Predictions of a model fitted to DFT for real and hypothetical materials (not calculations).

W2ZnCaN4 in P-3m1 by ML-r²SCAN -> conduction-band effective mass 0.58 m0
TbAl3Si8Ru8 in P-1 by ML-r²SCAN -> B_0 203 GPa
ZrURb2O6 in Fm-3m by ML-r²SCAN -> r2SCAN electronic dielectric constant 4.59
La2NiGe3 in Pmm2 by ML-r²SCAN -> Drude plasma frequency 2.84 eV
Al0.375In0.625P/Ge heterojunction grown on InP(001) by ML-HSE06+SOC (remark: this method failed a lab check) -> electron barrier from In0.625Al0.375P into Ge -0.61 eV
amorphous Si53Y32Ti15 oxynitride with 10% N by ML-r²SCAN (remark: a learned potential made the glass) -> E_form -3.04 eV/atom
Ac3Bi5O12 in I-43m by ML-r²SCAN -> estimated energy band gap 3.39 eV
Ba2NaB17C in Cm, (0 1 0)-oriented surface by ML-r²SCAN -> surface energy γ 2.25 J m⁻²
amorphous Ge25Ga6Si11Se58 by ML-r2SCAN+D3 (remark: a learned potential made the glass) -> E_form -0.28 eV/atom
InY4N3 in Cmcm by ML-r²SCAN (remark: without LO-TO splitting) -> highest Γ-point phonon frequency 504 cm^-1
PtCaSr2 in Pnma by ML-r2SCAN+rVV10 -> ΔE_f -0.56 eV/atom
SnZnP14 in Pnma, substitutional Se on the P site by ML-HSE06 (remark: further charges may be stable) -> ε(+/0) − E_v 1.48 eV
PbTiO3/BiYO3 heterojunction grown on GdScO3(001) by an ML model of a dielectric-dependent hybrid+SOC (remark: this method failed a lab check) -> electron barrier from PbTiO3 into BiYO3 1.34 eV
HgAgNa2F8 in P-1, F vacancy by ML-HSE06 (remark: further charges may be stable) -> ε(+/0) − E_v 1.28 eV
a-Hf0.8Ta0.15Zr0.05O1.15N0.62 by ML-r2SCAN with HSE06's shift (remark: a learned potential made the glass; this method failed a lab check) -> estimated band gap energy by the Tauc method 3.41 eV
a-WO3–MgO (76 mol% WO3, 24 mol% MgO) by ML-r2SCAN with HSE06's shift (remark: a learned potential made the glass; this method failed a lab check) -> estimated band gap energy by the Tauc method 4.22 eV
InScSe3 in R3c, (11-20)-oriented surface by ML-r2SCAN+rVV10 -> valence band maximum below the vacuum level 6.10 eV
Bi3Pd4Y2 in I-4m2 by ML-r²SCAN -> B_0 89 GPa
ScB2 on AlGaN2(000-1) by ML-r²SCAN -> specific interfacial energy -0.46 J m⁻²
Al with C in solid solution (500 K) by ML-r²SCAN -> GB segregation free energy -0.49 eV
CrCo2N3 in P-31m by ML-r²SCAN -> ΔE_f -0.14 eV/atom
amorphous Al64Si36 oxide by ML-r2SCAN+rVV10 (remark: a learned potential made the glass) -> E_form -3.09 eV/atom
HgTe3As2Se in C2 by ML-r2SCAN+rVV10 -> average linear thermal expansivity at T = 300 K 15.2 ×10⁻⁶ K⁻¹
RuGa/O-terminated diamond(001) Schottky contact by ML-r²SCAN -> specific interfacial energy -1.86 J m⁻²